# Learned estimates of DFT results for known or invented materials

[ML-r2SCAN] MgPt6Sb (P4/mmm): energy width ΔE of the hyperbolic window = 0.000 eV
[ML-r2SCAN] In8PbSb (P4/m, No. 83): energy width ΔE of the hyperbolic window = 0.000 eV